Learned estimates of DFT results (not first-principles results).

| Formula | Space group | Theory | Remark | Result |
|---|---|---|---|---|
| a-Si-Mg-La-O-N (cation ratio Si:Mg:La = 67:28:5, N/(N+O) = 0.36) | - | ML-r2SCAN | a learned potential made the glass | formation energy -2.24 eV/atom |
| Mo2H12F6N2O6P2U2 | No. 2 | ML-HSE06 | - | electronic permittivity 3.04 |